Neither calculated nor measured, every value below is a machine-learned model's estimate of what the named method would find. Some random noise has been added.

System: substitutional Cu on the Ge site adjacent to Ga on the Ge sublattice in SiGe, ordered as zinc blende (the real alloy is random) (remark: all defects neutral); functional: ML-predicted HSE06; defect-pair binding energy: about 0.1 eV.
For a system consisting of one Sc atom in an interstitial position at the junction of TaPt2 (relaxed from COD 1523693) and Si(001) (remark: an idealized interface), the ML-predicted r2SCAN interface segregation energy is about -2.50 eV.
Within the ML-predicted HSE06 approximation, the total association energy (energy released when the vacancy and all dopants come together, all species neutral) for a dopant-vacancy complex of composition Zn2In2V in silicon takes the value 6.4 eV.
Density functional theory with ML-predicted HSE06 puts the interstitial-to-cluster binding energy for a complex of one vacancy and three As on adjoining lattice sites in Si after capturing N at an interstitial site (remark: all defects neutral) at 1.9 eV.
For Ti occupying one Sn site and the B interstitial on neighbouring sites in SnO, the ML-predicted HSE06 pair binding energy (energy of the isolated neutral defects minus that of the neutral pair) is about 0.2 eV.
